Surrogate-model predictions for known or invented materials (not simulated directly)

- tetragonal Ta4Nb2Ni3Sn6Pt3 (I-4): ML-r2SCAN shifted to the HSE06 gap efficiency of an ideal solar cell 0.5 μm thick by direct absorption 19 %
- NaIn2PaS6 (R3): ML-r2SCAN+rVV10 shifted to the HSE06 gap efficiency of an ideal solar cell 0.5 μm thick by direct absorption 8 %
- rhombohedral Mg2OsPuO6 (R3): ML-r2SCAN+U shifted to the HSE06 gap efficiency of an ideal solar cell 0.5 μm thick by direct absorption 25 %
- monoclinic MnPb2S2O2 (C2/c): ML-r2SCAN+U shifted to the HSE06 gap efficiency of an ideal solar cell 0.5 μm thick by direct absorption 16 %
- Sr2MgPd2O7 (P-421m): ML-r2SCAN shifted to the HSE06 gap efficiency of an ideal solar cell 0.5 μm thick by direct absorption 9 %
- LaBi3Se6 (P21/m): ML-r2SCAN shifted to the HSE06 gap + spin-orbit coupling efficiency of an ideal solar cell 0.5 μm thick by direct absorption 27 %
- SrHg2S3 (P-3m1): ML-r2SCAN shifted to the HSE06 gap efficiency of an ideal solar cell 0.5 μm thick by direct absorption 16 %
- triclinic Ta7NbCd4O24 (P-1): ML-r2SCAN shifted to the HSE06 gap efficiency of an ideal solar cell 0.5 μm thick by direct absorption 0 %
- Rb2InHF4 (P4/mmm): ML-r2SCAN shifted to the HSE06 gap efficiency of an ideal solar cell 0.5 μm thick by direct absorption 0 %
- monoclinic SrSnSiS4 (P21/m): ML-r2SCAN shifted to the HSE06 gap + spin-orbit coupling efficiency of an ideal solar cell 0.5 μm thick by direct absorption 7 %
- tetragonal Ba4SrZr5O15 (P4/m): ML-r2SCAN shifted to the HSE06 gap efficiency of an ideal solar cell 0.5 μm thick by direct absorption 0 %
- monoclinic CrTiTaO6 (Pc): ML-r2SCAN shifted to the HSE06 gap efficiency of an ideal solar cell 0.5 μm thick by direct absorption 1 %
- C12H16Br2CuSe2O3 (Cm): ML-r2SCAN+rVV10 shifted to the HSE06 gap efficiency of an ideal solar cell 0.5 μm thick by direct absorption 4 %
- Fr2MnNbInF9 (F222): ML-r2SCAN+U shifted to the HSE06 gap efficiency of an ideal solar cell 0.5 μm thick by direct absorption 3 %
- monoclinic BaAlAg2S7N7O7 (Cm): ML-r2SCAN shifted to the HSE06 gap efficiency of an ideal solar cell 0.5 μm thick by direct absorption 1 %
- hexagonal GdZn3N3 (P63/mmc): ML-r2SCAN shifted to the HSE06 gap efficiency of an ideal solar cell 0.5 μm thick by direct absorption 25 %